# Approximate values from a learned model for materials that may not exist

With ML-r2SCAN meta-GGA, we obtain for O$_5$Y$_2$Zr (Cmcm) (at 300 K) an isotope-pure lattice thermal conductivity (LTC) of 10.6 W/m·K.
Calculations on Na2CuO2 (P21212) (at 300 K) with ML-r2SCAN meta-GGA yield an isotope-pure lattice thermal conductivity (LTC) of 3.9 W/m·K.
With ML-r²SCAN+rVV10, we obtain for Mg$_7$O$_2$S$_{10}$Sr$_5$ (R$\bar{3}$m) (at 300 K) an isotope-pure lattice thermal conductivity (LTC) of 3.8 W/m·K.
With ML-r2SCAN meta-GGA, we obtain for O$_4$Sn$_3$Sr (P$\bar{6}$2c) a κ$_L$ (avg., isotopically pure, 300 K, r2SCAN-BTE) of 3.8 W/m·K.
With ML-r2SCAN meta-GGA, we obtain for Ga$_2$MoO$_6$ (P2$_1$/c) (at 300 K) an isotope-pure lattice thermal conductivity (LTC) of 3.5 W/m·K.
Calculations on BeMgMnS$_3$ (Cm) with ML-r²SCAN+rVV10 yield a κ$_L$ (avg., isotopically pure, 300 K, r2SCAN-BTE) of 13.8 W/m·K.
With ML-r²SCAN+rVV10, we obtain for silicon monoarsenide (Cmc2$_1$) (temperature: 300) a κ$_L$ (avg., isotopically pure, 300 K, r2SCAN-BTE) of 28.5 W/m·K.
Calculations on Cu2Al2Te3S (C2) (at 300 K) with ML-r2SCAN meta-GGA yield an isotope-pure lattice thermal conductivity (LTC) of 7.2 W/m·K.
Calculations on KRbS$_4$W (P2$_1$/m) with ML-r²SCAN+rVV10 yield a κ$_L$ (avg., isotopically pure, 300 K, r2SCAN-BTE) of 0.46 W/m·K.
Calculations on FrKMg5Se3S3 (Cc) (at 300 K) with ML-r²SCAN+rVV10 yield an isotope-pure lattice thermal conductivity (LTC) of 1.26 W/m·K.
With ML-r²SCAN+rVV10, we obtain for Mg$_2$Se$_4$Sn (P$\bar{4}$2$_1$m) (temperature: 300) a κ$_L$ (avg., isotopically pure, 300 K, r2SCAN-BTE) of 4.4 W/m·K.
With ML-r2SCAN meta-GGA, we obtain for silver bismuth sulphide (P6$_3$mc) (at 300 K) an isotope-pure lattice thermal conductivity (LTC) of 0.75 W/m·K.